The numbers that follow are not calculations or measurements: all are machine-learned estimates of what the specified method would give. Some random noise has been added.

If ML-estimated HSE06 hybrid DFT is used for a Ba dopant on a Ge site paired with an Au dopant on a Ge site (Ba_Ge–Au_Ge) in zinc blende Si0.5Ge0.5 (ordered alloy phase), the resulting binding energy (positive if they attract) (between neutral defects) is 1.2 eV.
With ML-estimated HSE06 hybrid DFT, the binding energy E_b (neutral defects, energy cost of separating the pair) for the Ag_Ge–W_Ge complex in zinc-blende Si0.5Ge0.5 (F-43m, No. 216, chemically ordered alloy) is about 0.6 eV.
The short answer is that the ML-estimated HSE06 hybrid DFT binding energy (positive if they attract) (between neutral defects) for interstitial H next to interstitial Zn in diamond cubic Si (Fd-3m) is 1.04 eV.
Q: What is the ML-estimated HSE06 hybrid DFT incremental interstitial binding energy for an interstitial Zn atom added to the dopant-decorated vacancy Sn4V in diamond-cubic Ge (Fd-3m) (remark: all defects neutral)? A: 2.2 eV.
The table lists the ML-estimated HSE06 hybrid DFT interstitial binding energy (relative to the existing neutral cluster and a distant neutral interstitial, positive if bound) for the complex formed when the Ru interstitial joins a vacancy decorated with two S on adjacent substitutional sites in diamond cubic Si (Fd-3m) as about 2.4 eV.
Checked the ML-estimated HSE06 hybrid DFT pair binding energy (neutral defects, energy cost of separating the pair) for Cd on a lattice site neighboring Au on a lattice site in germanium (Ge) and got 0.7 eV.
System: a scandium–copper defect pair (Sc<sub>i</sub>–Cu<sub>Ge</sub>) in zinc blende Si<sub>0.5</sub>Ge<sub>0.5</sub> (an ordered alloy); functional: ML-estimated HSE06 hybrid DFT; binding energy (positive if bound) for neutral defects: about 2.1 eV.
This section concerns diamond cubic Si (Fd-3m) containing a single H interstitial attached to the dopant-decorated vacancy C4V (remark: all defects neutral), whose stepwise interstitial binding energy in ML-estimated HSE06 hybrid DFT is 3.7 eV.
The interstitial detachment energy (cost of moving the added interstitial far from the cluster, all species neutral) that ML-estimated HSE06 hybrid DFT assigns to an interstitial Na atom bound to the vacancy-centred AsV cluster in diamond-cubic Ge (Fd-3m) is 1.6 eV.
